# Learned estimates of DFT results for materials that may not exist

Calculations on orthorhombic HfMg$_2$Cu$_2$Pd$_2$Au$_4$ (Ima2) with ML-r2SCAN yield a cohesive energy of 4.05 eV/atom.